According to ML-DFT (r2SCAN), a (100) slab of triclinic ordered Pb₂Ge₀.₁₂₅Si₀.₈₇₅O₄ (P1) has a surface energy of 0.42 J/m². According to ML-r2SCAN+D4, a (100) slab of tetragonal WO₂Br₂ (tungsten dioxydibromide) (I4/m) has a surface energy of 0.12 J/m². At the ML-DFT (r2SCAN) level, a (001) slab of tetragonal TbAu₂Si₂ (terbium gold silicide) (I4/mmm) shows a surface energy of 1.19 J/m². According to ML-DFT (r2SCAN), a (101̄3) slab of hexagonal MgTiS₂ (magnesium titanium sulfide) (P6₃/mmc) has a surface energy of 1.04 J/m². At the ML-DFT-PBEsol level, the (10-10) surface of TiTaAlC (P63mc) shows a surface energy of 2.30 J/m². At the ML-r2SCAN+U+rVV10 level, a (101̄1) slab of rhombohedral KFe(CO₃)₂ (R3) shows a surface energy of 0.52 J/m². At the ML-DFT (r2SCAN) level, the (023) surface of Hf4InN2 (Cmcm) shows a surface energy of 1.78 J/m². At the ML-DFT (r2SCAN) level, the (101) surface of MoTi5C5 (C2/m) shows a surface energy of 1.89 J/m².